Machine-learning estimates, not calculations

- Pm-3m Cu3Au(111) on I4/mmm MoSi2(110): estimated r2SCAN+rVV10 interface separation energy 3.21 J m-2